Neural-network predictions for possibly hypothetical materials (not calculations):

[ML-r²SCAN] ZrTiN [C2/m]: shear modulus = 81 GPa
[ML-r²SCAN] Mg2CdBe2Te5 [C2]: shear modulus = 21.1 GPa
[ML-r²SCAN] orthorhombic Ca2VIr4Si4 [Immm]: shear modulus = 86 GPa
[ML-r²SCAN] tetragonal Ti4PtAu [P4/mmm]: shear modulus = 65 GPa
[ML-r²SCAN] Zn4CO [P1]: shear modulus = 39.4 GPa
[ML-r2SCAN+rVV10] triclinic Cd3In4Ga2Te6Se6 [P-1]: shear modulus = 14.5 GPa
[ML-r²SCAN] orthorhombic Tm2SnS5 [Imm2]: shear modulus = 24.2 GPa
[ML-r2SCAN+rVV10] tetragonal Rb2CuAl4Sn2 [I4/mmm]: shear modulus = 18.9 GPa
[ML-r²SCAN] orthorhombic Y4SnGeC [Cmcm]: shear modulus = 49 GPa
[ML-HSE] MgPa2O6 [Pbcn]: shear modulus = 64 GPa
[ML-r2SCAN+U] rhombohedral Cu4CoHf3O12 [R3]: shear modulus = 85 GPa
[ML-r2SCAN+rVV10] triclinic C30H30Zr2O16Y2 [P-1]: shear modulus = 11.1 GPa
[ML-r2SCAN+rVV10] trigonal Na5La2Y3Zn10O20 [P-3m1]: shear modulus = 40.4 GPa
[ML-r²SCAN] trigonal Ca4Y16ZnCo3Cu16 [P3m1]: shear modulus = 24.0 GPa
[ML-r2SCAN+rVV10] rhombohedral Mg2Zn3P [R-3m]: shear modulus = 32.6 GPa
[ML-r²SCAN] cubic V6PdSc [Pm-3]: shear modulus = 64 GPa
[ML-r²SCAN] Ca2GaAsO6 [Fm-3m]: shear modulus = 115 GPa
[ML-r2SCAN+rVV10] CoTiW2S6 [P4mm]: shear modulus = 52 GPa
[ML-r²SCAN] hexagonal LaNi3Pt2 [P6/mmm]: shear modulus = 69 GPa
[ML-r2SCAN+rVV10] K3Pt14Ge2 [I4/mmm]: shear modulus = 48.7 GPa
[ML-r2SCAN+rVV10] tetragonal Sr2Ca5AgTe2N2 [I-42m]: shear modulus = 29.2 GPa
[ML-r²SCAN] tetragonal Ta5VIn4Fe6Pt18 [P-4m2]: shear modulus = 83 GPa
[ML-r²SCAN] tetragonal CuAg8 [I4/mmm]: shear modulus = 29.2 GPa
[ML-r2SCAN+rVV10] orthorhombic Ca6Co2Sc [Immm]: shear modulus = 15.3 GPa